Surrogate-model predictions

formula, space group, system, functional, remark, result
4H-SiC, -, As_C-Sc_Si complex, estimated HSE06, shallow levels aren't counted, "+1/0 level, VBM-referenced 0.36 eV"
HfZrO4, Pc, "Sc_Hf-Hf_i complex, an ordered alloy", estimated HSE06, shallow levels aren't counted, +3/+2 level relative to the VBM 4.03 eV
wurtzite AlN, -, Mo_Al-Ti_Al complex, ML-predicted HSE06, shallow levels aren't counted, "+1/0 level, VBM-referenced 3.34 eV"
anatase TiO2, -, As on O's site next to Y on Ti's site, ML-estimated HSE06, shallow levels aren't counted, energy of the -1/-2 transition above the valence band top 2.68 eV
alpha-quartz SiO2, P3221, Sn on Si's site next to interstitial N, ML-HSE06, shallow levels aren't counted, E(+2/+1) − E_VBM 0.79 eV
zinc-blende CdTe, F-43m, nearest-neighbour configuration of the Hf_Cd substitutional defect and the Be interstitial, ML-estimated HSE06, shallow levels aren't counted, thermodynamic +2/+1 level above the valence band 1.47 eV
wurtzite BeO, P63mc, hafnium substituting for beryllium paired with a chlorine interstitial, surrogate HSE06, shallow levels aren't counted, transition level above valence band (-2/-3) 8.96 eV
α-Al2O3, R-3c, interstitial beryllium paired with an O_i interstitial, estimated HSE06, shallow levels aren't counted, thermodynamic +2/0 level above the valence band 2.99 eV
monoclinic HfO2, -, interstitial Li with a single Fe atom replacing Hf as its nearest neighbour, estimated HSE06, shallow levels aren't counted, thermodynamic charge transition level (+2/+1) from the valence band 0.39 eV
m-ZrO2, -, La_Zr-Zn_Zr complex, ML-predicted HSE06, shallow levels aren't counted, "-1/-3 level, VBM-referenced 1.81 eV"
Si2N2O, Cmc21, substitutional Se on the O site directly beside the P_O substitutional defect, ML-HSE06, shallow levels aren't counted, location of ε(+2/+1) above the valence band edge 0.79 eV
diamond cubic Si, -, "N on the Si site paired with an extra, interstitial Li atom", surrogate HSE06, shallow levels aren't counted, +1/0 level relative to the VBM 0.01 eV
β-Ga2O3, C2/m, "C at an O site next to an extra, interstitial Na atom", ML-HSE06, shallow levels aren't counted, ε(+1/-1) − E_V 3.32 eV
β-Si3N4, -, substitutional Ca on the Si site as a nearest neighbour of Ti occupying one Si site, surrogate HSE06, shallow levels aren't counted, transition level above valence band (-2/-3) 4.91 eV
diamond, -, Ni_i defect paired with Sc at a site normally held by C at nearest-neighbour distance, ML-estimated HSE06, shallow levels aren't counted, ε(0/-1) referenced to the valence band edge 3.56 eV
"In0.5Ga0.5As, with In and Ga in alternate (001) planes (the real alloy is mostly random)", -, Mo atom occupying a Ga site paired with a S_As substitution, ML-predicted HSE06, shallow levels aren't counted, ε(+1/0) above the valence band maximum 0.59 eV